Please note that all values here are machine-learned estimates of the indicated method's results, not actual calculations or measurements. Some random noise has been added.

For one nitrogen atom in an interstitial position at the plane of contact between Na and Si(100) (remark: an idealized interface), we find the estimated r2SCAN segregation energy per atom (most stable interface position minus a position inside the semiconductor) to be -1.8 eV.
Estimated HSE06 puts the Eb for neutral defects (isolated defects minus complex) for the Cu–Mo complex (Cu_i–Mo_i) in Si2N2O (Cmc2_1) at about 0.9 eV.
For an extra vanadium atom between lattice sites at the ZrW<sub>2</sub>/Si(100) interface (remark: an idealized interface), the interface segregation energy (lowest-energy interface site minus semiconductor bulk site) at the estimated r2SCAN level of theory is about -2.0 eV.
Within estimated r2SCAN, the best-site segregation energy for a single iron interstitial at the Si(100) face beneath a layer of LaZn (remark: an idealized interface) comes to about -2.1 eV.
For Cu(001) on N-terminated TaN(0001) (tungsten carbide structure) with an amount of boron equivalent to 0.44 ML trapped beneath the film (remark: not checked against measurements), the film-substrate work of separation (including relaxation, with the impurity remaining on the surface where it is more stable) at the estimated r2SCAN level of theory is 1.5 J/m².
If estimated HSE06 is used for a pair made of an As substitutional on S and a Se substitutional on S in zinc blende ZnS (#216), the resulting association energy (energy cost of separating the pair) for neutral defects is 0.5 eV.
In estimated r2SCAN, the interfacial work of separation associated with K(110) on Hf-terminated HfB<sub>2</sub>(0001) (aluminium diboride structure) with an amount of hydrogen equivalent to 2.00 ML between them (remark: not checked against measurements) is 0.38 J/m².
When NiGe(111) (MnP structure) covered first with 0.56 ML of boron and then with TiN(001) (remark: not checked against measurements) is treated with estimated r2SCAN, the relaxed film-substrate work of separation is about 0.9 J/m².
The work of separation (relaxed separated slabs minus the joined interface, per unit area, with the impurity on its preferred side) for a film of Cu(111) on MoSi-terminated Mo<sub>3</sub>Si(001) (A15 structure) with chlorine impurities at 4.2e14 cm⁻² at the interface (remark: not checked against measurements), according to estimated r2SCAN, is 0.2 J/m².
Estimated HSE06 predicts the E$_{b}$ (neutral defects, positive = bound) for Pd on Cu's site next to interstitial Zr in Cu2O (Pn-3m) to be 1.32 eV.
For a system consisting of a layer of Pt(111) on a substrate of Ti-terminated Ti<sub>2</sub>AlC(0001) (211 MAX structure) with 10.6 atoms/nm² of sulfur sandwiched between them (remark: this method has passed no lab check, and failed one on pairs that react), the estimated r2SCAN+rVV10 interfacial work of separation (both surfaces relaxed, impurity retained by the one that binds it more strongly) is 1.2 J/m².
The predicted binding energy (positive if they attract) (between neutral defects) for the platinum-nickel pair (Pt(Ge)–Ni(i)) in zinc blende Si0.5Ge0.5 (F-43m, alloy in an ordered configuration), using estimated HSE06, is 1.3 eV.
Checked the estimated HSE06 binding energy (positive if they attract) (between neutral defects) for a phosphorus–platinum defect pair (P_{Ge}–Pt_{i}) in zinc-blende SiGe (ordered alloy) and got 0.6 eV.
The table lists the estimated HSE06 complex binding energy for neutral defects (isolated defects minus complex) for the Sb–F complex (Sb(O)–F(i)) in cuprite cuprous oxide as about 0.1 eV.
The estimated r2SCAN relaxed film-substrate work of separation for an interface holding oxygen at 0.71 monolayer coverage between Pt(111) and HfO<sub>2</sub>(101) (tetragonal zirconia structure) (remark: not checked against measurements) is about 0.1 J/m².
System: the tantalum interstitial at the BaSi (relaxed from COD 2311051)/Ge(111) interface (remark: an idealized interface); functional: estimated r2SCAN; dopant segregation energy (best interface site relative to the semiconductor interior, negative if the interface is preferred): -3.1 eV.
For the manganese adatom and a single sulfur adatom in adjacent positions in the monolayer WS<sub>2</sub> lattice, the estimated HSE06 pair dissociation energy (energy needed to split the neutral pair into isolated neutral defects) is 3.5 eV.
